# ML-estimated volume per atom of Mn3In2Sb4O12: 15.32 Å³/atom
Thanks — so Ba5Er2Ag2Ta2O14 has an ML-estimated volume per atom of 15.34 Å³, right?
Likewise, Cd8SiSnP8 possesses an ML-estimated average volume per atom of 23.1 Å³/atom.
For C4F2O2NSI: ML-estimated volume per atom ≈ 18.0 Å³